These calculated values have been blurred a little, so none is exact

According to approximate r2SCAN, Ta-site Mg with an adjacent Ta vacancy in TaC in Fm-3m (rock-salt) (remark: The lowest form has the vacancy as far from the guest as the definition allows, so they may repel, and be kept together only by the definition) has an activation energy for migration (in all three dimensions) of 5.59 eV. At the approximate HSE06 level, Cl at a site normally held by O directly beside C occupying one O site in monoclinic Ga2O3 (remark: C_O–Cl_O(+5) may not be converged; the host may rearrange around C_O–Cl_O(+5)) shows a location of ε(+5/+1) above the valence band edge of 2.68 eV. According to approximate HSE06, Si on Hf's site next to Ta on Hf's site in polar orthorhombic HfO2 (remark: some electrons of Si_Hf–Ta_Hf(-4) may be the host's own; some electrons of Si_Hf–Ta_Hf(-6) may be the host's own; Si_Hf–Ta_Hf(-6) may not be converged; the host may rearrange around Si_Hf–Ta_Hf(-6); the host may rearrange around Si_Hf–Ta_Hf(-4)) has a transition level above valence band (-4/-6) of 5.91 eV. At the approximate HSE06 level, a vacancy on the Si sublattice paired with the O monovacancy at nearest-neighbour distance in sinoite (Si2N2O) (remark: v_O–v_Si(-3) may not be converged) shows a ε(-2/-3) above the valence band maximum of 3.93 eV. At the approximate HSE06 level, a single Cl atom replacing O directly beside Ca at a site normally held by Zr in baddeleyite (ZrO2) (remark: the host may rearrange around Ca_Zr–Cl_O(+3); Ca_Zr–Cl_O(+3) may not be converged; the host may rearrange around Ca_Zr–Cl_O(+2); a lower state of Ca_Zr–Cl_O(+2) may be missing) shows a transition level above valence band (+3/+2) of 0.54 eV. At the approximate HSE06 level, a single C atom replacing Si and the N vacancy on neighbouring sites in β-Si3N4 (remark: C_Si–v_N can rearrange into a lower defect) shows a binding energy associated with C_Si(0) + v_N(0) → C_Si–v_N(0) of 2.35 eV. At the approximate HSE06 level, the H interstitial and Sb at a site normally held by Si on neighbouring sites in zinc-blende SiGe in F-43m (an ordered alloy) (remark: Sb_Si–H_i(0) can rearrange into a lower defect; Sb_Si–H_i can rearrange into a lower defect) shows a binding energy of the neutral pair of 1.52 eV. According to approximate HSE06, Ti substituting for Mg in rock-salt MgO has a position of the +2/+1 level above the VBM of 3.51 eV.